Estimates, from a fitted model

For each compound: ML-estimated formation enthalpy [eV/atom]; ML-estimated Debye characteristic temperature [K]; ML-estimated shear modulus [GPa]; ML-estimated room-temperature thermal conductivity [W/(m K)]
RbH₂IO (space group Pm3̄m), -1.27, 151, 6.4, 1.0
ErO₃Rh, -2.52, 419, 85, 4.6
Na₂Sb₃F₁₁, -2.54, 221, 11.4, 1.0
CsLa2TaO6, -3.33, 299, 41.6, 1.5
Ba₃HICl₄, -2.49, 190, 14.6, 1.0
TbNi₈B₃, -0.40, 445, 86, 24
Be₃P₂, -0.49, 751, 75, 20
Te₀.₃₃Se₀.₆₇, -0.03, 160, 14.0, 1.6
TlI₃ (space group P2₁/c), -0.35, 92.4, 5.7, 0.44
YbF₂, -4.04, 324, 38.1, 2.7
YSbO₄, -2.70, 469, 69, 5.6
Ca₃Ti₇In₂O₂₀, -3.13, 551, 75, 1.8
AlAu, -0.41, 252, 42.5, 51
CeSi₃O₈, -3.25, 502, 48.4, 5.1
Rh₆Y, -0.24, 373, 92, 35
Na₂CuO₂, -1.35, 408, 32.1, 4.2
Ag₃Si, 0.04, 251, 34.7, 48
KGe₃, -0.15, 253, 18.1, 5.7
ZnLi₂O₂ (space group P2₁2₁2₁), -2.00, 578, 53, 7.8
TiSiO₄, -3.20, 727, 89, 6.1
AuBi₂, -0.02, 140, 18.9, 19
K₃SrP₂N₃O₁₂, -1.72, 310, 14.4, 1.3
IrP₂O₇, -1.89, 380, 35.9, 6.1
Mg₄Al₁₁, -0.04, 439, 27.6, 140